Estimated by a model fitted to DFT

Compound  Method  Remark  Result
Pm-3m NdCd(111) on P-6m2 LiPd(10-11)  estimated r²SCAN+rVV10  -  ideal work of separation (W_sep) 2.19 J m-2
orthorhombic Y3TaO7 (110)/hexagonal BaAgP (0001) interface  estimated r²SCAN+rVV10  -  ideal work of separation (W_sep) 0.59 J m-2
tetragonal AlGaAs2 (100) [zincblende (110)]/chalcopyrite MgGeP2 (001) interface  estimated r²SCAN+rVV10  -  ideal work of separation (W_sep) 1.6 J m-2
hexagonal LaCu2 (0001)/TiSi2 (021) (Cmcm) interface  estimated r²SCAN+rVV10  -  ideal work of separation (W_sep) 2.97 J m-2
cubic V3Ge (111)/orthorhombic Cu2SnTe3 (010) interface  estimated r²SCAN+rVV10  -  ideal work of separation (W_sep) 2.5 J m-2
oP10-CrB4 (100)/kagome CoSn (10-10) interface  estimated r²SCAN+rVV10  -  ideal work of separation (W_sep) 4.11 J m-2
orthorhombic ScGe (111)/fergusonite NdNbO4 (010) interface  estimated r²SCAN+rVV10  this method failed a lab check: work of separation  ideal work of separation (W_sep) 1.17 J m-2
cubic Ir (111)/CsCl-type TbZn (111) interface  estimated r²SCAN+rVV10  -  ideal work of separation (W_sep) 4.29 J m-2
hexagonal NbSi2 (10-10)/hexagonal Nb2GaC (0001) interface  estimated r²SCAN+rVV10  -  ideal work of separation (W_sep) 4.34 J m-2
Pt (111)/Mo5Si3 (101)  estimated r²SCAN+rVV10  this method has passed no lab check, and failed one on pairs that react  separation work 4.71 J m-2
hexagonal V2AlC (0001)/cubic Ir (111) interface  estimated r²SCAN+rVV10  -  ideal work of separation (W_sep) 6.62 J m-2
cubic CoAl (110)/tetragonal V5Si3 (110) interface  estimated r²SCAN+rVV10  -  ideal work of separation (W_sep) 4.4 J m-2